Approximate values from a learned model for possibly hypothetical materials (not simulated directly).

Q: What does ML-r2SCAN meta-GGA give for the (210) surface of Ti6HgBi [Pm-3]?
A: The E_vac − EF is 3.8 eV.

Q: What does ML-r2SCAN meta-GGA give for the amorphous SiO2/HfO2 interface modified by an oxide layer of 75 at.% Ge and 25 at.% V on a cation basis (remark: a learned potential made the glass; this method failed a lab check; the HfO2 is largely crystalline)?
A: The threshold-voltage change (ΔVTH) is -0.13 V.

Task: estimate the ML-r2SCAN+U result for NiVO(AsO4) [Pnma].
Answer: estimated VBM–CBM gap 1.4 eV

Task: estimate the ML-r2SCAN meta-GGA result for Hf3SiN [Pm-3m].
Answer: modulus of rigidity 45 GPa

Task: estimate the ML-r2SCAN+rVV10 result for Rb3YU2S6 [C2/m].
Answer: electron band mass 0.5 m0

Q: What does ML-HSE06 + SOC give for the In0.375Ga0.625As0.8125Sb0.1875–InAs heterointerface on InP(110) (remark: this method failed a lab check)?
A: The valence-band offset (In0.375Ga0.625As0.8125Sb0.1875 minus InAs) is 0.0 eV.

Task: estimate the ML-r2SCAN+rVV10 result for bilayer GePSe3 (remark: this method failed a lab check).
Answer: energy per unit area required to separate the layers 0.27 J/m2

Task: estimate the ML-GW (G0W0 from r2SCAN) result for GaSe2 [P-1].
Answer: estimated VBM–CBM gap 1.8 eV